Estimated by a model fitted to DFT

Calculations on cubic HfMo2(110) on top of tetragonal RuO2(101) with surrogate r2SCAN+rVV10 yield a separation work of 4.95 J m-2.
With surrogate r2SCAN+rVV10, we obtain for cubic LiTl(110) on top of cubic FeNi3(111) a separation work of 2.31 J m-2.
With surrogate r2SCAN+rVV10, we obtain for Cmcm Gd3NbO7(100) on R-3m MgCN2(11-20) a separation work of 1.39 J m-2.
With surrogate r2SCAN+rVV10, we obtain for Fm-3m Co(111) on F-43m ScNiSb(110) (remark: this method failed a lab check: work of separation) a separation work of 2.9 J m-2.